| crystal | functional | specific interfacial energy [J m-2] |
|---|---|---|
| NbPt2 contact on AlGaSb2 (110) | ML-r²SCAN | 0.32 |